Crystal  Symmetry  System  Functional  Remark  Result
Na2Ca(O2)2  C2/m  -  ML-HSE06  -  estimated band gap 4.31 eV
LaInO3/PbSnO3 on KTaO3(001)  -  -  an ML model of a dielectric-dependent hybrid + SOC  this method failed a lab check  electron barrier from the first layer into the second -1.49 eV
ordered Sr₁.₅Ca₀.₅Ge  Ibam, No. 72  native strontium interstitial  ML-DD-RSH-CAM  further charges may be stable  transition level above valence band (+1/0) 0.72 eV
C16H9NO2S  P-1  -  ML-r2SCAN+rVV10  -  shear modulus 5.4 GPa